Estimated by a model fitted to DFT

At the surrogate r2SCAN+rVV10 level, ScNi₂(100) on top of MgO(100) (remark: this method failed a lab check: work of separation) shows a W_sep of 1.09 J m-2. At the surrogate r2SCAN+rVV10 level, BaAu₂P₄(001) on top of KF(100) shows a W_sep of 0.23 J m-2.